Estimated by a model fitted to DFT

estimated r²SCAN+rVV10 predicts that Li3N(11-20) [P6/mmm] with a KZnF3(100) [Pm-3m] overlayer has a work of separation of 1.87 J/m².
estimated r²SCAN+rVV10 gives Ti2GaC(0001) [P6_3/mmc] with a Ti(0001) [P6_3/mmc] overlayer a work of separation of 4.36 J/m².
estimated r²SCAN+rVV10 predicts that Be(0001) on top of valentinite-structured Sb2O3(100) (remark: this method failed a lab check: a work of adhesion's change between two substrates) has a work of separation of 0.25 J/m².
estimated r²SCAN+rVV10 gives PtSi(101) [Pnma] with a Zr5Si3(0001) [P6_3/mcm] overlayer a work of separation of 3.62 J/m².
estimated r²SCAN+rVV10 gives Pm-3m ScPt3(100) on I-4 Cu2ZnSnSe4(100) (remark: this method failed a lab check: work of separation) a work of separation of 2.37 J/m².
estimated r²SCAN+rVV10 gives Ir(111) on C-ended W2C(110) (ζ-Fe2N structure) (remark: this method has passed no lab check, and failed one on pairs that react) a work of separation of 3.84 J/m².
estimated r²SCAN+rVV10 predicts that Cmcm ZrSi(010) on P213 RhSi(110) has a work of separation of 2.52 J/m².
estimated r²SCAN+rVV10 predicts that MoC(11-20) [P-6m2] with a ZrIr3(110) [Pm-3m] overlayer has a work of separation of 5.2 J/m².
estimated r²SCAN+rVV10 gives GeSe(100) [Pnma] with a TiB(101) [Pnma] overlayer (remark: this method failed a lab check: work of separation) a work of separation of 3.09 J/m².
estimated r²SCAN+rVV10 gives Sc(0001) on top of HfO2(110) (polar orthorhombic hafnia type) (remark: this method failed a lab check: a work of adhesion's change between two substrates) a work of separation of 2.32 J/m².
estimated r²SCAN+rVV10 predicts that Zr3GeO8(001) [I-42m] with a PdTe2(0001) [P-3m1] overlayer (remark: this method failed a lab check: work of separation) has a work of separation of 0.4 J/m².
estimated r²SCAN+rVV10 gives Fd-3m LuIr2(110) on Pm-3m TiRe(100) a work of separation of 5.5 J/m².
estimated r²SCAN+rVV10 gives ZrMo2(110) [Fd-3m] with a LaMg3(110) [Fm-3m] overlayer a work of separation of 2.95 J/m².
estimated r²SCAN+rVV10 gives Fm-3m ScAs(100) on P42/n Zr3Ge(100) a work of separation of 2.21 J/m².
estimated r²SCAN+rVV10 predicts that LaAlO3(0001) [R-3c] with an AlB2(0001) [P6/mmm] overlayer (remark: this method failed a lab check: work of separation) has a work of separation of 0.91 J/m².
estimated r²SCAN+rVV10 gives BaBr2(100) [Pnma] with a Ca3BiN(110) [Pm-3m] overlayer a work of separation of 0.41 J/m².
estimated r²SCAN+rVV10 gives Pm-3m NdCd(100) on Fd-3m NdPt2(110) a work of separation of 3.25 J/m².
estimated r²SCAN+rVV10 predicts that Mg3NF3(100) [Pm-3m] with a GeO2(100) [P4_2/mnm] overlayer has a work of separation of 1.16 J/m².
estimated r²SCAN+rVV10 predicts that Zn2SnO4(100) [Imma] [spinel (110)] with a TaB2(10-11) [P6/mmm] overlayer (remark: this method failed a lab check: work of separation) has a work of separation of 1.91 J/m².
estimated r²SCAN+rVV10 gives CaCd2P2(0001) [P-3m1] with a Ti2InN(0001) [P6_3/mmc] overlayer (remark: this method failed a lab check: work of separation) a work of separation of 2.4 J/m².
estimated r²SCAN+rVV10 predicts that AlInP2(100) [P-4m2] [zincblende (110)] with a Gd3BiO3(100) [C2/m] overlayer has a work of separation of 1.5 J/m².
estimated r²SCAN+rVV10 predicts that Zr5Si3(0001) [P6_3/mcm] with a MgAu(111) [Pm-3m] overlayer has a work of separation of 3.26 J/m².
estimated r²SCAN+rVV10 predicts that TlInTe2(211) [I4/mcm] with a TaMoN(001) [P4/nmm] overlayer (remark: this method failed a lab check: work of separation) has a work of separation of 0.88 J/m².
estimated r²SCAN+rVV10 gives V(110) [Im-3m] with a W(111) [Pm-3n] overlayer a work of separation of 5.85 J/m².